ML estimates for known or invented materials

With ML-r2SCAN, we obtain for Mg₅PtPd₄ (P4/mmm) a Q_LSP (−ε′/ε″) at 633 nm of 1.02.
With ML-r2SCAN, we obtain for Sr₃YSn₁₂ (P4/mmm) a Q_LSP (−ε′/ε″) at 633 nm of 1.35.
With ML-r2SCAN, we obtain for IrPt3In (Cmcm) a Q_LSP (−ε′/ε″) at 633 nm of 0.22.
With ML-r2SCAN, we obtain for GaAl5 (P21/m) a Q_LSP (−ε′/ε″) at 633 nm of 2.11.
With ML-r2SCAN, we obtain for Y₃Mg₂PtIr₂Zn (Amm2) a Q_LSP (−ε′/ε″) at 633 nm of 0.21.
With ML-r²SCAN+rVV10, we obtain for CaPdP₂ (P4/nmm) a Q_LSP (−ε′/ε″) at 633 nm of 0.83.
Calculations on Ca₂Au₂In (P4/mbm) with ML-r2SCAN yield a Q_LSP (−ε′/ε″) at 633 nm of 0.85.
With ML-r²SCAN+rVV10, we obtain for Co₂AuTe₆ (P3̄1m) a Q_LSP (−ε′/ε″) at 633 nm of 0.14.
Calculations on MgSc₂Al₄RuAu₂ (I4̄m2) with ML-r2SCAN yield a Q_LSP (−ε′/ε″) at 633 nm of 0.08.
Calculations on ScYMgZn (P4mm) with ML-r2SCAN yield a Q_LSP (−ε′/ε″) at 633 nm of 0.25.
Calculations on La₂IrFe₃Ga₄ (P4̄m2) with ML-r2SCAN yield a Q_LSP (−ε′/ε″) at 633 nm of 0.16.
With ML-r2SCAN, we obtain for Ti₅Ni₂Sn (I4/mcm) a Q_LSP (−ε′/ε″) at 633 nm of 0.04.